These calculated values have been blurred a little, so none is exact

At the approximate HSE06 level, a single Ca atom replacing Al paired with C substituting for Al at nearest-neighbour distance in α-Al2O3 shows a fixed-charge binding energy (q = +3) of 0.67 eV.
According to approximate HSE06, the Al_Si-Cr_i pair in diamond cubic Si (Fd-3m) has a defect-pair binding energy for Al_Si(-1) + Cr_i(+1) → Al_Si–Cr_i(0) of 0.68 eV.
At the approximate HSE06 level, O substituting for P and one N atom in place of a host P atom side by side in zinc-blende InP shows a binding energy (positive if they attract) (N_P(0) + O_P(+1) → N_P–O_P(+1)) of -0.06 eV.
At the approximate HSE06 level, Si occupying one Hf site directly beside substitutional Sc on the Hf site in monoclinic HfO2 shows a stabilization energy of the pair in Sc_Hf(-1) + Si_Hf(0) → Sc_Hf–Si_Hf(-1) of 0.32 eV.
According to approximate HSE06, a Sn_C substitution beside magnesium at a carbon site in C (Fd-3m) has a binding energy (positive if they attract) (between neutral defects) of 4.6 eV.
According to approximate HSE06, a complex of As on the B sublattice and As at a site normally held by B at nearest-neighbour separation in zinc-blende BAs has a binding energy (positive if they attract) (Fermi level at the conduction band's bottom) of 0.35 eV.
According to approximate HSE06, B on the Ga sublattice in the first coordination shell of a single Mn atom replacing Ga in wurtzite GaN has a binding energy for B_Ga(0) + Mn_Ga(-1) → B_Ga–Mn_Ga(-1) of 0.15 eV.
At the approximate HSE06 level, a complex of a F atom occupying an O site and Y on the Ti site in anatase TiO2 shows a charge-conserving binding energy for F_O(+1) + Y_Ti(-1) → F_O–Y_Ti(0) of 0.5 eV.
According to approximate HSE06, P on Ge's site next to Sb on Si's site in SiGe, ordered as zinc blende (the real alloy is random) has a binding energy in the neutral charge state of 0.26 eV.
At the approximate HSE06 level, N on the O site beside a F_O substitution in bixbyite In2O3 (remark: F_O–N_O(+5) may not be converged) shows a binding energy (positive if they attract) (F_O(+1) + N_O(+4) → F_O–N_O(+5)) of -1.69 eV.
At the approximate HSE06 level, the 1NN complex of an interstitial C atom with the Al-on-Si substitution in 4H-SiC shows a binding energy for E_F pinned at the valence band's top of 1.35 eV.
According to approximate HSE06, Li at an interstitial site and B substituting for Ge side by side in diamond-cubic Ge (Fd-3m) has a pair binding energy at total charge 0 of 0.33 eV.